Surrogate-model predictions

Compound  Symmetry  Case  Functional  Remark  Result
hexagonal lanthanum oxide  P-3m1  W_La–Zr_La center  surrogate HSE06  -  binding energy (positive if they attract) (W_La(+1) + Zr_La(+1) → W_La–Zr_La(+2)) 0.26 eV
diamond-cubic Ge  Fd-3m  Cl on Ge's site next to interstitial F  ML-estimated HSE06  -  binding energy (positive if they attract) (Fermi level at the conduction band's bottom) 0.93 eV
α-alumina  R-3c  P_O–Se_O center  ML-predicted HSE06  shallow levels aren't counted  transition level above valence band (+3/+2) 2.1 eV
beta-silicon nitride  -  B_Si–P_N center  surrogate HSE06  shallow levels aren't counted  transition level above valence band (+1/0) 1.65 eV
zinc-blende ZnSe  F-43m  interstitial Ru diffusion, q=+1  ML-r2SCAN  -  migration barrier 0.49 eV
zinc-blende cadmium telluride  -  Cl_Te–Mg_Cd center  estimated HSE06  -  binding energy (positive if they attract) (Cl_Te(+1) + Mg_Cd(0) → Cl_Te–Mg_Cd(+1)) 0.24 eV
TaN  P-6m2  O migration by the vacancy mechanism, WC-type, on Ta's site, paired with a vacancy of Ta  ML-r2SCAN  -  migration barrier 4.12 eV
bulk 2H-tungsten diselenide  P6_3/mmc  interstitial Fe diffusion, q=0  ML-predicted HSE06  -  migration barrier 1.04 eV
monoclinic HfO2  P21/c  Lu on Hf's site next to a vacancy of Hf  estimated HSE06  -  binding energy (positive if they attract) (Lu_Hf(-1) + v_Hf(-4) → Lu_Hf–v_Hf(-5)) -0.67 eV
anatase titanium dioxide  -  Ti-site P neighboring a vanadium interstitial  ML-HSE06  -  binding energy (positive if they attract) (P_Ti(+1) + vanadium_i(+2) → P_Ti–vanadium_i(+3)) 0.28 eV
3C-silicon carbide  -  Be_Si–K_C center  surrogate HSE06  shallow levels aren't counted  transition level below conduction band (+2/+1) 1.89 eV
cubic diamond (carbon)  -  V_C–Cu_i center  estimated HSE06  -  binding energy (positive if they attract) (Fermi level at mid-gap) 6.04 eV
rock-salt magnesium oxide  Fm-3m  migration of the As_O–V_O pair, q=-1  ML-predicted r2SCAN  -  migration barrier 4.69 eV
h-BN  P63/mmc  B on N's site next to P on N's site  ML-HSE06  -  binding energy (positive if they attract) (Fermi level at mid-gap) 0.9 eV
rutile GeO2  P42/mnm  N on O's site next to Ti on Ge's site  estimated HSE06  shallow levels aren't counted  transition level above valence band (+3/0) 0.51 eV
rhombohedral perovskite lanthanum aluminate  -  Al-site Ni neighboring a vanadium interstitial  surrogate HSE06  shallow levels aren't counted  transition level above valence band (+4/+3) 0.77 eV
monoclinic zirconia  -  I_O–Sr_Zr center  surrogate HSE06  shallow levels aren't counted  transition level above valence band (-1/-3) 4.98 eV
orthorhombic disilicon dinitride oxide  Cmc2_1  V_N–H_i center  surrogate HSE06  -  binding energy (positive if they attract) (between neutral defects) 4.28 eV
2H-molybdenum disulfide  -  Sn_Mo–Ni_i center  ML-estimated HSE06  shallow levels aren't counted  transition level above valence band (0/-1) 0.32 eV
α-quartz SiO2  P3221  B on Si's site next to K on Si's site  ML-predicted HSE06  -  binding energy (positive if they attract) (Fermi level at the valence band's top) 2.09 eV
wurtzite AlN  P63mc  Mn on Al's site next to interstitial H  ML-predicted HSE06  -  binding energy (positive if they attract) (Mn_Al(+1) + H_i(+1) → Mn_Al–H_i(+2)) -0.3 eV
ZnS  F-43m  Zr migration by the interstitial mechanism, zinc-blende, charge 0  estimated r2SCAN  -  migration barrier 1.11 eV
zinc-blende SiGe  F-43m  F on Ge's site next to interstitial Fe, an ordered alloy  surrogate HSE06  shallow levels aren't counted  transition level above valence band (0/-1) 0.79 eV
bixbyite indium oxide  -  V_In–Cl_i center  ML-estimated HSE06  -  binding energy (positive if they attract) (Fermi level at the conduction band's bottom) 2.46 eV